Machine-learning estimates, not calculations

1. α-Al2O3, one H atom in an interstitial position as a nearest neighbour of Te substituting for O: ML-estimated HSE06 complex binding energy for total charge +3 -0.14 eV
2. ferroelectric orthorhombic hafnium dioxide, complex formed by a N-for-O substitution and an interstitial vanadium atom: surrogate HSE06 binding energy (> 0 is attractive) for N_O⁺³ + vanadiumᵢ⁺³ -> (N_O-vanadiumᵢ)⁺⁶ -0.91 eV
3. InGaZnO4 (space group P2/m), Li on Ga's site next to Zr on Zn's site, an ordered alloy: ML-estimated HSE06 pair binding energy for a Fermi level at mid-gap 1.6 eV
4. bixbyite Sc2O3, Y_Sc substitution beside aluminum on the scandium site: ML-predicted HSE06 energy gain upon Al_Sc(+1) + Y_Sc(0) → Al_Sc–Y_Sc(+1) 0.27 eV
5. quartz (SiO2) (space group P3221), C on the Si site paired with a Li_i interstitial: surrogate HSE06 association energy for C_Si(0) + Li_i(-1) → C_Si–Li_i(-1) 2.17 eV
6. ZnTe (space group F-43m), complex of a vacant Zn site and a Fe atom at an interstitial site: surrogate HSE06 fixed-charge binding energy (q = -2) 0.26 eV
7. diamond, Se substituting for C paired with substitutional Ge on the C site at nearest-neighbour distance: ML-estimated HSE06 binding energy (positive if they attract) (between neutral defects) -0.75 eV
8. 3C-SiC (space group F-43m), single Bi atom replacing C and the V_C defect on neighbouring sites: surrogate HSE06 complex binding energy, Bi_C(+1) + v_C(+2) → Bi_C–v_C(+3) 0.69 eV
9. wurtzite GaN (space group P63mc), Cr interstitial and F on the N sublattice side by side: ML-HSE06 binding energy (positive if they attract) (between neutral defects) 1.14 eV
10. wurtzite AlN, Ga in place of one N atom paired with interstitial H: ML-estimated HSE06 binding energy (positive if they attract) (Ga_N(+1) + H_i(+1) → Ga_N–H_i(+2)) 0.34 eV
11. MgO (space group Fm-3m), Fe on Mg's site next to Ti on Mg's site: ML-estimated HSE06 binding energy of the complex formed via Fe_Mg(0) + Ti_Mg(0) → Fe_Mg–Ti_Mg(0) 0.28 eV
12. silicon, Bi_Si-Li_i pair: ML-HSE06 binding energy evaluated at mid-gap -0.36 eV
13. alpha-SnO (space group P4/nmm), complex of one F atom in an interstitial position and the Na_Sn substitutional defect at nearest-neighbour separation: ML-estimated HSE06 complex binding energy for total charge -1 0.57 eV
14. zinc-blende GaSb (space group F-43m), nearest-neighbour configuration of a single Sb interstitial and Hf at a site normally held by Ga: ML-HSE06 binding energy for E_F pinned at the valence band's top 0.05 eV
15. zinc-blende GaAs, single Zn atom replacing Ga adjacent to an extra F atom between lattice sites: ML-HSE06 E_B (neutral) 0.77 eV
16. bixbyite In2O3 (space group Ia-3), substitutional Al on the In site as a nearest neighbour of Cl at a site normally held by O: ML-predicted HSE06 binding energy (positive if they attract) (Fermi level at the host's own trapped hole's level) 0.08 eV
17. hexagonal La2O3, C replacing an O atom next to P on the La site: ML-estimated HSE06 fixed-charge binding energy for C_O(+4) + P_La(+2) → C_O–P_La(+6) 1.27 eV
18. wurtzite BeO, nearest-neighbor pair of a vacancy on the O site and S in place of one O atom: ML-estimated HSE06 E_B (neutral) 0.47 eV
19. bulk 2H-WS2, Ga on W's site next to a vacancy of S: ML-HSE06 binding energy in the neutral charge state 1.06 eV
20. tetragonal GeO2, one Sn atom in place of a host Ge atom immediately neighbouring Li substituting for Ge: ML-HSE06 binding energy (positive if they attract) (Li_Ge(+1) + Sn_Ge(0) → Li_Ge–Sn_Ge(+1)) 0.3 eV
21. 2H-MoS2 (space group P63/mmc), complex of a single Mo interstitial and one Re atom in place of a host Mo atom at nearest-neighbour separation: ML-estimated HSE06 energy gain upon Re_Mo(0) + Mo_i(+1) → Re_Mo–Mo_i(+1) 0.77 eV
22. 2H-WSe2 (space group P63/mmc), nearest-neighbour pair of P on the Se sublattice and S on the Se sublattice: ML-HSE06 binding energy of the pair in charge state -1 0.01 eV
23. zinc-blende SiGe, interstitial F next to interstitial O, an ordered alloy: ML-HSE06 defect-pair binding energy for F_i(-1) + O_i(0) → F_i–O_i(-1) 0.48 eV
24. fluorite CeO2, As on Ce's site next to Nb on Ce's site: ML-estimated HSE06 complex binding energy for total charge -2 0.63 eV